Rough figures, taken from calculations and perturbed at random

compound; case; method; charge-conserving binding energy for Al_Hf(-1) + Ti_Hf(-1) → Al_Hf–Ti_Hf(-2) [eV]
monoclinic HfO2; Al occupying one Hf site as a nearest neighbour of one Ti atom in place of a host Hf atom; approximate HSE06; -0.11